Crystal & Space group & Case & Method & Remark & Result \\
\hline
carbon & P6$_3$/mmc & dilute Ir dopant & ML-r2SCAN+rVV10 & - & E$_{sol}$ relative to the pure solute element 5.61 eV \\
2L-ScSe$_3$ & - & - & ML-r2SCAN+rVV10 & this method failed a lab check & separation work 0.380 J/m2 \\
monolayer GeSe on Pt(110) & - & - & ML-r2SCAN+rVV10 & - & work per unit area to rigidly separate the interface 3.64 J/m2 \\
amorphous SiO$_2$-Sc$_2$O$_3$-La$_2$O$_3$ (molar ratio 74.2:18.9:6.9) & - & - & an ML model of a learned potential & - & density (d) 3.16 g/cm^3 \\
Cs$_2$K$_2$Tl$_4$Zn$_3$Te$_6$S & P3 & - & ML-r2SCAN+rVV10 & - & effective mass of electrons 0.42 m_0 \\
Sr$_2$V$_2$SnSe$_3$S$_3$ & P-6m2 & - & ML-r2SCAN+rVV10 & - & shear modulus 28.5 GPa \\
K in Ru at 750 K & - & - & ML-DFT (r2SCAN) & - & ΔG$_{seg}$ (bulk → GB) -1.70 eV \\
bcc hafnium & - & dilute Si dopant & ML-DFT (r2SCAN) & - & E$_{sol}$ relative to the pure solute element -0.58 eV \\
Pt$_2$NiGa & P4/mmm & - & ML-DFT (r2SCAN) & - & B$_0$ 223 GPa \\
InLaN$_2$ & Pmc2$_1$ & N vacancy diffusion, ion charge: -3, path: the easiest & ML-HSE06 on a learned potential's paths & - & diffusion barrier 1.14 eV \\
ScNi$_2$/Si (001) & - & - & ML-r2SCAN with HSE06 band edges & this method failed a lab check & n-type SBH 0.31 eV \\
Rh$_3$Se$_8$ & R-3 & (10-11)-oriented surface & ML-RPBE & - & *OOH adsorption energy ΔE from RPBE 3.88 eV \\
cubic Nb (110)/cubic C (110) Schottky contact, fit 2 & - & - & ML-r2SCAN+rVV10 with HSE06 band edges & this method failed a lab check & n-type SBH 4.36 eV \\
La$_6$In$_2$HgTe$_5$ & P-1 & - & ML-DFT (r2SCAN) & - & B$_0$ 48.8 GPa \\
Mg$_2$Zn$_4$Sn$_3$Ge$_3$Sb$_4$P$_8$ & R3 & Al$_{Ge}$ center & an ML model of the study of a defect (r2SCAN, against HSE06's band edges) & further charges may be stable & ΔE$_f$ of the defect at midgap under optimal growth conditions for its formation 0.11 eV \\
WRu3 & P63/mmc & - & ML-PBEsol+SOC & - & electrical resistivity at 300 K 27.2 μΩ·cm \\